Formula	Theory	Remark	Gravimetric density [g cm⁻³]
amorphous Lu49Hf23Bi15Mg13 oxide	ML-r2SCAN+rVV10	a learned potential made the glass	8.79
non-crystalline (ZnO)0.57(WO3)0.28(GeO2)0.15	ML-r2SCAN+rVV10	a learned potential made the glass	5.75
amorphous Si33Ni29Ge24Ti14 oxide	ML-r2SCAN+rVV10	a learned potential made the glass	3.49
amorphous Ge24Te58Se18	ML-r2SCAN+rVV10	a learned potential made the glass	5.14
glassy silicon hafnium gallium oxynitride (Hf/(Si+Hf+Ga) = 0.42, Ga/(Si+Hf+Ga) = 0.1, N/(N+O) = 0.5)	ML-r2SCAN+rVV10	a learned potential made the glass	6.24
amorphous Te46Se54	ML-r2SCAN+rVV10	a learned potential made the glass	5.09
glassy Sn₀.₄₇Si₀.₂₇In₀.₁₄Mg₀.₁₂O₁.₈₁	ML-r2SCAN+rVV10	a learned potential made the glass	5.16
glassy Sn₀.₇₈Zr₀.₂₂O₂	ML-r2SCAN+rVV10	a learned potential made the glass	6.30
amorphous Al48Co22Si19Ba11 oxide	ML-r2SCAN+rVV10	a learned potential made the glass	3.60
glassy Hf₀.₇₂Ti₀.₂₁Si₀.₀₇O₂	ML-r2SCAN+rVV10	a learned potential made the glass	7.92
glassy Si₀.₆Nb₀.₄O₂.₂	ML-r2SCAN+rVV10	a learned potential made the glass	3.00
amorphous Si81B12Ni7	ML-r²SCAN	a learned potential made the glass	3.92
melt-quenched amorphous Fe₀.₇₃Nb₀.₀₇Si₀.₁₅B₀.₀₅	ML-r²SCAN	a learned potential made the glass	7.20
glassy La₀.₄₂Sr₀.₃₂Te₀.₂₆O₁.₄₇	ML-r2SCAN+rVV10	a learned potential made the glass	5.47
glassy Ge₀.₄₄Se₀.₄₉S₀.₀₇	ML-r2SCAN+rVV10	a learned potential made the glass	4.47
melt-quenched amorphous Fe₀.₅₉Ti₀.₁₆B₀.₂₅	ML-r²SCAN	a learned potential made the glass	6.62
melt-quenched amorphous Co₀.₆₇Zr₀.₁₉Fe₀.₁₄	ML-r²SCAN	a learned potential made the glass	8.18
glassy Al₀.₇₈In₀.₂₂O₁.₅	ML-r2SCAN+rVV10	a learned potential made the glass	4.10
amorphous Si64Ta36 oxide	ML-r2SCAN+rVV10	a learned potential made the glass	4.17
glassy La₀.₄₅Ba₀.₄₅Ta₀.₁O₁.₃₇₅	ML-r2SCAN+rVV10	a learned potential made the glass	6.01
amorphous Cu59Ta41 oxynitride with 31% N	ML-r2SCAN+rVV10	a learned potential made the glass	7.39
glassy Ge₀.₂₇Te₀.₂₇S₀.₄₆	ML-r2SCAN+rVV10	a learned potential made the glass	3.73
melt-quenched amorphous Fe₀.₇₂La₀.₁₂P₀.₁₆	ML-r²SCAN	a learned potential made the glass	6.82
glassy Al₀.₃₆Hf₀.₃₁Si₀.₁₉Nb₀.₁₄O₁.₈₉	ML-r2SCAN+rVV10	a learned potential made the glass	5.29